# Surrogate-model predictions for known or invented materials (not simulated directly)

With ML-r²SCAN, we obtain for monoclinic Ge₂TaV₂Zr [No. 14] an avg. Im ε_inter for λ from 800 to 2500 nm of 38.8.
Calculations on RhPtTe4 [C2/m] with ML-r2SCAN+rVV10 yield an avg. Im ε_inter for λ from 800 to 2500 nm of 29.5.
Calculations on Sc2Pd2InRh3 [Cm] with ML-r²SCAN yield an avg. Im ε_inter for λ from 800 to 2500 nm of 38.0.
With ML-r²SCAN, we obtain for monoclinic CuMo₃Nb₃Se₁₁ [No. 11] an avg. Im ε_inter for λ from 800 to 2500 nm of 8.6.
Calculations on tetragonal ordered CoGa₀.₇₅In₀.₂₅ [No. 123] with ML-r²SCAN yield an avg. Im ε_inter for λ from 800 to 2500 nm of 23.5.
Calculations on AuZr2Ru3 [P4/mmm] with ML-r²SCAN yield an avg. Im ε_inter for λ from 800 to 2500 nm of 29.5.
With ML-r²SCAN, we obtain for tetragonal Cu₄GeLa₂P₃ [No. 99] an avg. Im ε_inter for λ from 800 to 2500 nm of 20.2.
Calculations on hexagonal Ca₆Si₇Y₆Zn₂ [No. 189] with ML-r²SCAN yield an avg. Im ε_inter for λ from 800 to 2500 nm of 16.3.
With ML-r²SCAN, we obtain for tetragonal Pd₃Se₄Zn [No. 123] an avg. Im ε_inter for λ from 800 to 2500 nm of 18.4.
With ML-r²SCAN, we obtain for hexagonal Au₆Cu₂Sc [No. 191] an avg. Im ε_inter for λ from 800 to 2500 nm of 38.0.
With ML-r²SCAN, we obtain for Ni5YGa4 [P4/mmm] an avg. Im ε_inter for λ from 800 to 2500 nm of 23.8.
With ML-r²SCAN, we obtain for orthorhombic Ag₃BaGa₅ [No. 63] an avg. Im ε_inter for λ from 800 to 2500 nm of 50.5.
Calculations on Tc2Zn6Si3 [P-62m] with ML-r²SCAN yield an avg. Im ε_inter for λ from 800 to 2500 nm of 18.2.
With ML-r²SCAN, we obtain for YAgZn3 [Cmcm] an avg. Im ε_inter for λ from 800 to 2500 nm of 43.0.
With ML-r²SCAN, we obtain for rhombohedral La₂RuSr [No. 160] an avg. Im ε_inter for λ from 800 to 2500 nm of 32.1.
Calculations on tetragonal Al₃Fe₇Ta₂ [No. 139] with ML-r²SCAN yield an avg. Im ε_inter for λ from 800 to 2500 nm of 33.1.
Calculations on orthorhombic RhSi₃Zr [No. 65] with ML-r²SCAN yield an avg. Im ε_inter for λ from 800 to 2500 nm of 26.6.
With ML-r²SCAN, we obtain for rhombohedral NiRu₂Sc₄ [No. 166] an avg. Im ε_inter for λ from 800 to 2500 nm of 45.1.
Calculations on Ag5GeAl6 [C2/m] with ML-r²SCAN yield an avg. Im ε_inter for λ from 800 to 2500 nm of 59.6.
Calculations on Sr12Mg3Zn2In3Ga7 [Pmmm] with ML-r²SCAN yield an avg. Im ε_inter for λ from 800 to 2500 nm of 33.1.
Calculations on cubic Pt₇Si₆Y₄ [No. 229] with ML-r²SCAN yield an avg. Im ε_inter for λ from 800 to 2500 nm of 24.8.
With ML-r²SCAN, we obtain for tetragonal LaMgZr₄ [No. 140] an avg. Im ε_inter for λ from 800 to 2500 nm of 49.6.
Calculations on Ti2Ru6C [Fm-3m] with ML-r²SCAN yield an avg. Im ε_inter for λ from 800 to 2500 nm of 40.7.
With ML-r²SCAN, we obtain for ZrMgAl2 [P4/mmm] an avg. Im ε_inter for λ from 800 to 2500 nm of 16.0.
Calculations on Ta3C2 [Fddd] with ML-r²SCAN yield an avg. Im ε_inter for λ from 800 to 2500 nm of 34.8.
With ML-r²SCAN, we obtain for cubic AgAuHfMg [No. 216] an avg. Im ε_inter for λ from 800 to 2500 nm of 34.8.
With ML-r²SCAN, we obtain for rhombohedral CuMg₄Rh₂ [No. 166] an avg. Im ε_inter for λ from 800 to 2500 nm of 40.2.
With ML-r²SCAN, we obtain for La3Au5 [Cmmm] an avg. Im ε_inter for λ from 800 to 2500 nm of 38.1.
Calculations on ZrNbZn4 [F-43m] with ML-r²SCAN yield an avg. Im ε_inter for λ from 800 to 2500 nm of 42.1.
Calculations on orthorhombic Fe₃Ga₂Mn₃ [No. 47] with ML-r²SCAN yield an avg. Im ε_inter for λ from 800 to 2500 nm of 44.4.
Calculations on orthorhombic La₂Pd₄Sn₃ [No. 64] with ML-r²SCAN yield an avg. Im ε_inter for λ from 800 to 2500 nm of 38.8.
With ML-r²SCAN, we obtain for tetragonal Fe₄GePt₃ [No. 123] an avg. Im ε_inter for λ from 800 to 2500 nm of 34.2.